Values estimated by a neural network for materials that may not exist:

compound & space group & theory & hole effective mass m$_{h}$* [m_e] \\
\hline
triclinic C$_{19}$H$_{16}$F$_{4}$O & P$\bar{1}$ & ML-r2SCAN+rVV10 & 12.0 \\
orthorhombic CdGa$_{2}$GeAs$_{4}$ & Pmn2$_{1}$ & ML-r2SCAN+rVV10 & 0.36 \\
monoclinic Ag$_{2}$Ga$_{2}$TeO$_{3}$ & C2 & ML-r2SCAN+rVV10 & 1.15 \\
monoclinic CH$_{3}$P$_{4}$LiO$_{2}$ & P2$_{1}$/c & ML-r2SCAN+rVV10 & 2.13 \\
triclinic AgMgCr$_{2}$O$_{8}$·2H$_{2}$O & P$\bar{1}$ & ML-r2SCAN & 17.2 \\
monoclinic Al$_{5}$Cu$_{3}$Ag$_{2}$Te$_{6}$S$_{4}$ & C2 & ML-r2SCAN+rVV10 & 0.87 \\
rhombohedral Li$_{2}$TlIO$_{6}$ & R3 & ML-r2SCAN & 5.1 \\
rhombohedral NdMnPS & R$\bar{3}$ & ML-r2SCAN & 2.04 \\